Estimated by a model fitted to DFT

At the ML-predicted r2SCAN level, interstitial vanadium diffusion in zinc blende InP [No. 216] (q=+2) shows a migration barrier of 1.4 eV.